Rough figures, taken from calculations and perturbed at random.

Entry for interstitial tantalum diffusion in Si (q = +1, unpaired electrons: 2): approximate r2SCAN migration barrier (in all three dimensions) = about 2.18 eV.
System: a nitrogen interstitial in GaN; functional: approximate HSE06; transition level above valence band (0/-1): about 2.6 eV.
The approximate dielectric-dependent hybrid + SOC functional places the hole barrier from the first layer into the second for the interface of PbZrₓTi₁₋ₓO₃ (x = 0.75) with YScₓLu₁₋ₓO₃ (x = 0.75), (001) orientation, at the in-plane lattice constant of CaZr₀.₂₅Hf₀.₇₅O₃ at about 0.63 eV.
The value we adopt for the approximate r2SCAN segregation energy (from the interior of Si) of In in place of Ge or Si at the interface of Si0.5Ge0.5 on Si(110) (0.6×10¹⁴ per cm²) (remark: the alloy is an ordered stand-in) is -0.18 eV.
For the Cc BiScO₃(010)/F4̄3m BeS(110) heterojunction, the conduction offset (film less substrate) at the approximate r2SCAN+rVV10 with HSE06 band edges level of theory is about -2.2 eV.
Density functional theory with approximate r2SCAN+rVV10 with HSE06 band edges puts the conduction offset (film less substrate) for the F4̄3m BN(110)/P2₁/c SrBiO₃(101̄) heterojunction at about 4.25 eV.
Approximate HSE06 + SOC predicts the electron barrier from the first layer into the second for the interface of Si₁₋ₓGeₓ (x = 0.75) with Ge₁₋ₓSnₓ (x = 0.03125), (001) orientation, at the in-plane lattice constant of Si₀.₂₅Ge₀.₇₅ to be 0.10 eV.
Question: For a fluorine substitutional on oxygen adjacent to a hafnium substitutional on yttrium in cubic Y₂O₃ (Ia3̄), what is the binding energy (positive if they attract) (between neutral defects) in approximate HSE06? Answer: 0.98 eV.
Approximate r2SCAN+rVV10 | 1L-SnO on a Zn(101̄0) electrode | unrelaxed work of separation | about 0.47 J/m²
Note on an aluminum substitutional adjacent to chromium at an interstitial site in Si: binding energy (positive if they attract) (between neutral defects) with approximate HSE06 is 1.9 eV.
The approximate r2SCAN data give the unrelaxed work of separation for crystalline TiWN₂/amorphous HfSiO₄, with 2 interfacial O atoms per nm² (remark: a learned potential made the glass) as 2.0 J/m².
The transition level above valence band (0/-1) obtained with approximate PBE0 for the nitrogen vacancy adjacent to the silicon vacancy in sinoite (Si₂N₂O) (remark: v_N–v_Si(-1) can rearrange into a lower defect; v_N–v_Si can rearrange into a lower defect) is about 2.92 eV.
Based on approximate r2SCAN, the migration barrier (within the (0 0 1) plane) for vacancy-assisted diffusion of substitutional carbon on oxygen sites in hexagonal La₂O₃ (P3̄m1, q = 0) is estimated at 0.58 eV.
[approximate HSE06] The binding energy (positive if they attract) (between neutral defects) for Sb on Ge's site next to a vacancy of Ge in diamond-cubic Ge (Fd-3m) is about 1.7 eV.
